Estimates for ideal, clean interfaces

Q: What does estimated r2SCAN+rVV10 give for Pm-3m CoGa(111) on P-3m1 MgBr2(0001) (remark: this method failed a lab check: work of separation)?
A: The work of separation is 0.69 J/m2.

Task: estimate the estimated r2SCAN+rVV10 result for a Ti (0001)/TiO2 (110) (brookite type) stack (remark: this method failed a lab check: a work of adhesion's change between two substrates).
Answer: work of separation 3.64 J/m2